compound; functional; remark; work of separation [J m-2]
Au (111)/Co-terminated FeSi-structured CoSi (111) stack; ML-r2SCAN+rVV10; this method failed a lab check; 2.5
Rh (111)/B-terminated CuAl2-structured W2B (001) stack; ML-r2SCAN+rVV10; this method failed a lab check; 5.0
Ni (111)/M′-fergusonite-structured YTaO4 (−111) stack; ML-r2SCAN+rVV10; this method failed a lab check; 1.2
Pt3Sn(111) on C-ended W2C(110) (ζ-Fe2N structure); ML-r2SCAN+rVV10; this method failed a lab check; 2.9
Co (0001)/X2 oxyorthosilicate-structured Y2SiO5 (−111) stack; ML-r2SCAN+rVV10; this method failed a lab check; 1.2
Ba (110)/V-terminated aluminium diboride-structured VB2 (0001) stack; ML-r2SCAN+rVV10; this method failed a lab check; 2.0
Ni (111)/ζ-Fe2N-structured Mo2C (101) stack; ML-r2SCAN+rVV10; this method failed a lab check; 4.1
NiAl (110)/Sr-terminated cubic perovskite-structured SrVO3 (001) stack; ML-r2SCAN+rVV10; this method failed a lab check; 1.1